Surrogate-model predictions

## Fm-3m Ag(110) on R3m BaTiO3(11-20)
ML-estimated r2SCAN+rVV10 results
remark: this method failed a lab check: work of separation
interfacial work of separation: 0.9 J m-2

## Mg2NF (001) (I41/amd)/As2O5 (100) (P212121) interface
ML-estimated r2SCAN+rVV10 results
interfacial work of separation: 2 J m-2